Estimated by a model fitted to DFT

## 2H-WSe2, copper–nitrogen defect pair (Cu_W–N_Se)
ML-estimated DFT-HSE06 results
binding energy (energy cost of separating the pair) for Cu_W^0 + N_Se^1- ⇌ (Cu_W–N_Se)^1-: 0.1 eV

## baddeleyite (ZrO2), indium–lithium defect pair (In_Zr–Li_Zr)
ML-DFT-HSE06 results
remark: shallow levels aren't counted
donor level (1+/0) above Ev: 0.6 eV

## ferroelectric orthorhombic HfO2, carbon–selenium defect pair (C_O–Se_O)
ML-DFT-HSE06 results
binding energy (energy cost of separating the pair) for C_O^6+ + Se_O^2+ ⇌ (C_O–Se_O)^8+: -1 eV

## 2H-AlN, niobium–tantalum defect pair (Nb_Al–Ta_Al)
estimated DFT-HSE06 results
remark: shallow levels aren't counted
triple donor level (3+/2+) above Ev: 2.46 eV

## sapphire (Al2O3), beryllium–copper defect pair (Be_i–Cu_i)
ML-predicted DFT-HSE06 results
remark: shallow levels aren't counted
transition level (4+/3+) above Ev: 2.02 eV

## 4H-SiC, beryllium–chromium defect pair (Be_Si–Cr_i)
estimated DFT-HSE06 results
remark: shallow levels aren't counted
donor level (1+/0) above Ev: 0.53 eV

## β-Ga2O3, migration of the yttrium interstitial, triply positive
ML-estimated DFT-r2SCAN results
migration barrier: 1.05 eV

## anatase TiO2 (#141), fluorine–molybdenum defect pair (F_O–Mo_Ti)
surrogate DFT-HSE06 results
binding energy (energy cost of separating the pair) for neutral defects: -0.05 eV

## 2H-MoS2, tungsten–potassium defect pair (W_Mo–K_i)
ML-estimated DFT-HSE06 results
binding energy (energy cost of separating the pair) for Fermi level at the valence band maximum: -0.07 eV

## 2H-WS2 (#194), selenium–vacancy defect pair (Se_S–V_S)
ML-estimated DFT-HSE06 results
binding energy (energy cost of separating the pair) for neutral defects: 0.02 eV

## α-quartz SiO2 (#154), vacancy–copper defect pair (V_Si–Cu_i)
ML-DFT-HSE06 results
remark: shallow levels aren't counted
triple acceptor level (2−/3−) above Ev: 5.64 eV

## tetragonal SnO, migration of the rhenium interstitial, singly positive
surrogate DFT-r2SCAN results
migration barrier: 1.28 eV